Crystal  Symmetry  Case  Functional  Remark  (1+/0) thermodynamic transition level above the valence band edge [eV]
TiSnO3  P21/m  chromium substituting for tin  ML-HSE06  further charges may be stable  1.05
chalcopyrite Al0.5Ga0.5N  -  oxygen substituting for nitrogen  ML-HSE06  further charges may be stable  4.15
distorted perovskite calcium hafnium sulfide  -  iron substituting for hafnium  ML-DD-RSH-CAM  further charges may be stable  0.13
Mg5Ag2Sb4  I-42m  Sb on Ag's site  ML-HSE06  further charges may be stable  0.40
LiGaZn2Se4  I-42m  manganese substituting for lithium  ML-HSE06  further charges may be stable  2.51
Cd5PoS4  R3m  iron substituting for cadmium  ML-r²SCAN+rVV10 with HSE06 band edges  further charges may be stable  0.23
H12C7N4O4  I222  native hydrogen interstitial  ML-HSE06  further charges may be stable  2.91
MgF2  P42/mnm  Cl on F's site  ML-r²SCAN with HSE06 band edges  further charges may be stable  1.73